TiSi$_{2}$/H-terminated diamond(001) | ML-r²SCAN with HSE06 band edges (remark: this method failed a lab check) | Φ$_{Bn}$ 4.88 eV
TiZn$_{3}$/diamond(001) | ML-r²SCAN with HSE06 band edges (remark: this method failed a lab check) | Φ$_{Bn}$ 3.98 eV
ZrB$_{2}$/Ge(111) | ML-r²SCAN with HSE06 band edges (remark: this method failed a lab check) | Φ$_{Bn}$ 0.55 eV
MgLa on H-terminated diamond(110) | ML-r²SCAN with HSE06 band edges (remark: this method failed a lab check) | Φ$_{Bn}$ 4.40 eV
BeCu on AlN(000-1) | ML-r²SCAN with HSE06 band edges (remark: this method failed a lab check) | Φ$_{Bn}$ 2.58 eV
Cu3Se2 on N-terminated diamond(110) | ML-r²SCAN with HSE06 band edges (remark: this method failed a lab check) | Φ$_{Bn}$ 2.37 eV
ZrH/InGaP$_{2}$(001) | ML-r²SCAN with HSE06 band edges (remark: this method failed a lab check) | Φ$_{Bn}$ 0.71 eV
HfMo$_{2}$/AlGaN$_{2}$(10-10) | ML-r²SCAN with HSE06 band edges (remark: this method failed a lab check) | Φ$_{Bn}$ 1.61 eV
V$_{3}$Sn/InGaAs$_{2}$(001) | ML-r²SCAN with HSE06 band edges (remark: this method failed a lab check) | Φ$_{Bn}$ -0.01 eV
Au$_{3}$Zn/β-Ga$_{2}$O$_{3}$(010) | ML-r²SCAN with HSE06 band edges (remark: this method failed a lab check) | Φ$_{Bn}$ 0.92 eV
Zr2Si on CdSe(000-1) | ML-r²SCAN with HSE06 band edges (remark: this method failed a lab check) | Φ$_{Bn}$ 0.05 eV
ZrNi2Si2 on diamond(111) | ML-r²SCAN with HSE06 band edges (remark: this method failed a lab check) | Φ$_{Bn}$ 4.26 eV
VGe$_{2}$/AlGaAs$_{2}$(001) | ML-r²SCAN with HSE06 band edges (remark: this method failed a lab check) | Φ$_{Bn}$ 0.94 eV
Au$_{3}$Cu/β-Ga$_{2}$O$_{3}$(001) | ML-r²SCAN with HSE06 band edges (remark: this method failed a lab check) | Φ$_{Bn}$ 1.44 eV
ZrRuSi/4H-SiC(000-1) | ML-r²SCAN with HSE06 band edges (remark: this method failed a lab check) | Φ$_{Bn}$ 1.38 eV
Zr3In on AlN(000-1) | ML-r²SCAN with HSE06 band edges (remark: this method failed a lab check) | Φ$_{Bn}$ 0.69 eV
Hf$_{2}$Ga/AlN(10-10) | ML-r²SCAN with HSE06 band edges (remark: this method failed a lab check) | Φ$_{Bn}$ 2.40 eV
HfZn$_{2}$/BeTe(110) | ML-r²SCAN with HSE06 band edges (remark: this method failed a lab check) | Φ$_{Bn}$ 1.66 eV
HfW$_{2}$/β-Ga$_{2}$O$_{3}$(001) | ML-r²SCAN with HSE06 band edges (remark: this method failed a lab check) | Φ$_{Bn}$ 0.05 eV
YGa/In$_{2}$AsP(001) | ML-r²SCAN with HSE06 band edges (remark: this method failed a lab check) | Φ$_{Bn}$ -0.28 eV
YAu/CdTe(110) | ML-r²SCAN with HSE06 band edges (remark: this method failed a lab check) | Φ$_{Bn}$ -0.10 eV
Hf5Si3 on SiGe(001) | ML-r²SCAN with HSE06 band edges (remark: this method failed a lab check) | Φ$_{Bn}$ 0.54 eV
Yb on 6H-SiC(000-1) | ML-r²SCAN with HSE06 band edges (remark: this method failed a lab check) | Φ$_{Bn}$ 2.00 eV
Pt2Ge on GaP(110) | ML-r²SCAN with HSE06 band edges (remark: this method failed a lab check) | Φ$_{Bn}$ 1.35 eV